Within ML-r2SCAN+U+rVV10, orthorhombic MnCrSeO6 (#18) is found to have a predicted band gap of 1.5 eV. Within ML-r2SCAN, rhombohedral Ti6Fe7Sb2 (titanium iron antimonide) (#166) is found to have a predicted band gap of 0.0 eV. Fe18Si3As4P2 (P-6) was studied in ML-r2SCAN, where its predicted band gap equals 0.0 eV. Within ML-r2SCAN+rVV10, tetragonal intermetallic Zr3MnTlBi3 (#123) is found to have a predicted band gap of 0.0 eV. Bi2MgMnS4Br2 (C2/m) was studied in ML-r2SCAN, where its predicted band gap equals 1.8 eV. TbI (C222) was studied in ML-r2SCAN (remark: 4f levels left out), where its predicted band gap equals 0.0 eV. Within ML-r2SCAN+rVV10, orthorhombic Ga4GeSiAs4 (#44) is found to have a predicted band gap of 1.1 eV. monoclinic intermetallic IrPt3Sn4 (#10) was studied in ML-r2SCAN, where its predicted band gap equals 0.0 eV. Within ML-r2SCAN, Y10PdAl3 (P63/mmc) is found to have a predicted band gap of 0.0 eV. rhombohedral Zr3InC2N (#160) was studied in ML-PBEsol, where its predicted band gap equals 0.0 eV. Within ML-r2SCAN, rhombohedral Ga3SnO6 (gallium tin oxide) (#146) is found to have a predicted band gap of 0.0 eV. Within ML-r2SCAN, ZrTi3O8 (Pca21) is found to have a predicted band gap of 3.1 eV. Within ML-r2SCAN, Fr2KBiF6 (Fm-3m) is found to have a predicted band gap of 5.4 eV. Hf2V10Co2C11 (R-3m) was studied in ML-PBEsol, where its predicted band gap equals 0.0 eV. Within ML-r2SCAN, TiNbSn (I4/mmm) is found to have a predicted band gap of 0.0 eV. Within ML-r2SCAN, orthorhombic Zr14N19 (zirconium nitride) (#63) is found to have a predicted band gap of 0.0 eV.